Surrogate-model predictions for materials that may not exist.

crystal & space group & system & functional & remark & result \\
\hline
CsCd14Cu8Se25 & Cmc2_1 & - & ML-DFT-HSE06 & - & enthalpy of formation -0.5 eV atom⁻¹ \\
SrLaSbSe4 & Pnma & 300 K & ML-DFT-r2SCAN & - & lattice thermal conductivity without isotope scattering 0.9 W/m·K \\
amorphous SiO2/HfO2 interface with 3.6×10¹⁴ sodium atoms per cm² added as an oxide layer & - & - & ML-DFT-r2SCAN & a learned potential made the glass; this method failed a lab check; the HfO2 is largely crystalline & threshold voltage shift -1.63 V \\
Sr6Ag5Au & Cmmm & - & ML-DFT-r2SCAN & - & plasma frequency 5.0 eV \\
film of Pd3S(001) [Cmcm] on lanthanum hafnate (110) [Fd-3m] & - & - & ML-r²SCAN+rVV10 & this method failed a lab check & interface separation energy 0.9 J m⁻² \\
Ca2Ge7O16 & P-4b2 & Al on Ge's site & ML-DFT-HSE06 & further charges may be stable & (1-/0) thermodynamic transition level above the valence band edge 1.1 eV \\
a-(Ga2O3)0.389(SnO2)0.486(GeO2)0.125 & - & - & ML-r²SCAN+rVV10 & a learned potential made the glass & formation energy per atom (E_form) -1.9 eV atom⁻¹ \\
Au & Fm-3m & dilute Ag solute & ML-DFT-r2SCAN & - & solution energy E_sol (elemental solute reference) -0.2 eV \\
Gd2CoCrO6 & P21/c & - & ML-r²SCAN+U and HSE06 & - & static k value 17 \\
CsRb2VSe3S & Pnma & - & ML-r²SCAN+rVV10 & - & modulus of rigidity (G) 8 GPa \\
Co68B25C7 metallic glass (at.%) & - & - & ML-DFT-r2SCAN & a learned potential made the glass & density 8.0 g/cm³ \\
Li3Ga3Te8S4 & C2 & - & ML-DFT-r2SCAN & - & predicted energy band gap 1.1 eV \\
RbSr2Ru2NbO9 & Cmcm & - & ML-DFT-HSE06 & - & predicted energy band gap 0.2 eV \\
yttrium/H-terminated diamond(111) interface & - & - & ML-r²SCAN with HSE06 band edges & this method failed a lab check & electron barrier height 3.7 eV \\
(101)-oriented Nb2Zn4Cu2MoW2O18 surface & P2_1/m & from the bulk band edges & ML-DFT-r2SCAN & - & ionization energy 5.2 eV \\
hafnium oxide/BeIr interface, with 7 O/nm² at the interface & - & - & ML-DFT-r2SCAN & a learned potential made the glass & unrelaxed work of separation 3.6 J m⁻² \\
(20-3)-oriented Sc6N5 surface & C2/m & - & ML-DFT-r2SCAN & - & electron work function 2.6 eV \\
Pr3Si2S6BrO2 & P1 & - & ML-r²SCAN+rVV10 & 4f levels left out & predicted energy band gap 3.3 eV \\
Sc5Ni2Al3 & Cmcm & - & ML-DFT-r2SCAN & - & enthalpy of formation -0.5 eV atom⁻¹ \\
Nb2VPO10 & P1 & - & ML-DFT-r2SCAN & - & conduction-band effective mass 2.7 m_0 \\
Hf12CN3O4 & R3m & - & ML-DFT-r2SCAN & - & modulus of rigidity (G) 111 GPa \\
RbNbCrCu3Se6 & P-43m & - & ML-DFT-r2SCAN & - & effective mass of a hole (m*h) 1.5 m_0 \\
amorphous Sn45Ta35Al20 oxide & - & - & ML-r²SCAN+rVV10 & a learned potential made the glass & formation energy per atom (E_form) -2.5 eV atom⁻¹ \\
Y3Nb2CoCu6Sn3 & P2 & - & ML-DFT-r2SCAN & - & predicted energy band gap 0.0 eV \\
ZnNi2AsO6 & P1 & - & ML-r²SCAN+U and HSE06 & - & static k value 13 \\
In8Sn7GeI21Br3 & Pc & - & ML-DFT-r2SCAN & - & high-frequency dielectric constant ε∞ (r2SCAN) 6.9 \\
hafnium oxide/crystalline W3AlN4 interface, with 7 O/nm² at the interface & - & - & ML-DFT-r2SCAN & a learned potential made the glass; this method failed a lab check & eWF 4.8 eV \\
amorphous As21Nb11Se68 & - & - & ML-r²SCAN with HSE06's shift & a learned potential made the glass; this method failed a lab check & predicted Tauc gap 1.4 eV \\
(02-21)-oriented Ca2Mg3Al surface & R-3m & - & ML-DFT-r2SCAN & - & E_surf 0.8 J m⁻² \\
SrxPb1−xZrO3 (x = 0.5)/BaxPb1−xSnO3 (x = 0.5) interface on a (001) PrScO3 substrate & - & - & an ML model of a dielectric-dependent hybrid+SOC & this method failed a lab check & hole barrier from Sr0.5Pb0.5ZrO3 into Ba0.5Pb0.5SnO3 1.0 eV \\
Mg2HgS3 & Cc & point defect Hg_Mg, at the allowed chemical potentials that minimize its formation energy & ML-r²SCAN+rVV10 with HSE06 band edges & further charges may be stable & ΔHf (EF = E_VBM + Eg/2) 0.1 eV \\
Sr12In16Cu3 & Pmn2_1 & - & ML-PBEsol+SOC & - & intrinsic resistivity at 300 K 101 uOhm cm \\